Estimated by a model fitted to DFT

| crystal | theory | remark | interfacial work of separation [J/m2] |
|---|---|---|---|
| Fd-3m YNi2(110) on Pbcn Rh2S3(001) | surrogate r2SCAN+rVV10 | this method failed a lab check: work of separation | 3.4 |
| R-3m RbTmS2(10-11)/P63mc PbI2(0001) stack | surrogate r2SCAN+rVV10 | - | 0.2 |
| P63/mmc AuSn(0001)/P63/mmc Tl(0001) stack | surrogate r2SCAN+rVV10 | - | 1.6 |
| Im-3m Na(110)/P-1 CaGe2O5(010) stack | surrogate r2SCAN+rVV10 | this method failed a lab check: work of separation | 0.7 |